AgNbO2F2 [P-1]
functional: ML-r2SCAN
shear elastic modulus: 18.2 GPa

amorphous As43Sn6Se51
functional: ML-r2SCAN with HSE06's shift
remark: a learned potential made the glass; this method failed a lab check
predicted optical band gap (Tauc): 1.31 eV

melt-quenched amorphous 78ZnO-22SiO2 (mol%)
functional: ML-r2SCAN+rVV10
remark: a learned potential made the glass
E: 84 GPa

interface of AlxGa1−xAs (x = 0.4375) with InxAl1−xN (x = 0.25) on a (10−10) ZnO substrate
functional: ML-HSE06 + spin-orbit coupling
remark: this method failed a lab check
valence-band edge of Al0.4375Ga0.5625As above that of In0.25Al0.75N: 0.98 eV